Estimated by a model fitted to DFT

| crystal | space group | system | method | remark | (+/0) defect level above the top of the valence band [eV] |
|---|---|---|---|---|---|
| monoclinic HfO2 | P21/c | N on O's site next to interstitial Fe | ML-HSE06 hybrid DFT | shallow levels aren't counted | 3.14 |